Surrogate-model predictions

crystal; symmetry; case; theory; remark; result
2H-WSe2; -; C on Se's site next to Mo on W's site; ML-HSE06; -; binding energy (positive if they attract) (C_Se(-2) + Mo_W(0) → C_Se–Mo_W(-2)) -0.16 eV
zinc-blende InP; -; 1NN complex of the Sr_In substitutional defect with one O atom in place of a host P atom; ML-HSE06; -; complex binding energy for total charge 0 1.35 eV
α-quartz SiO2; -; Ga substituting for O paired with N in place of one O atom; ML-HSE06; -; energy lowering upon pairing, Ga_O(+3) + N_O(0) → Ga_O–N_O(+3) 2.47 eV
wurtzite AlN; -; O interstitial with S at a site normally held by N as its nearest neighbour; ML-estimated HSE06; -; energy gain upon S_N(+1) + O_i(0) → S_N–O_i(+1) 0.18 eV
β-Ga2O3; -; substitutional arsenic on the gallium sublattice next to molybdenum at a gallium site; ML-predicted HSE06; -; binding energy of the +1 complex 0.16 eV
ceria (CeO2); Fm-3m; Cl on O's site next to interstitial Cr; ML-predicted HSE06; shallow levels aren't counted; (+5/+4) level measured from the valence band maximum 1.37 eV
TiO2; -; mobile interstitial Pt with charge 0, rutile; estimated r2SCAN; -; migration barrier 1.09 eV
4H-SiC; P63mc; Ca_Si-O_C pair; ML-estimated HSE06; -; binding energy when E_F lies at the conduction band's bottom 2.2 eV